ML estimates (not simulated directly).

When Rb<sub>2</sub>Si<sub>5</sub>SnPd in Fm-3m is calculated with ML-DFT (r2SCAN) (remark: without LO-TO splitting), the highest-frequency Γ mode without LO–TO splitting is 420 cm⁻¹.

When amorphous Hf0.8La0.2O1.38N0.35 on GaN is calculated with ML-r2SCAN with hybrid band edges (remark: a learned potential made the glass; this method failed a lab check), the CBO (Hf<sub>0.8</sub>La<sub>0.2</sub>O<sub>1.38</sub>N<sub>0.35</sub> relative to GaN) is 1.4 eV.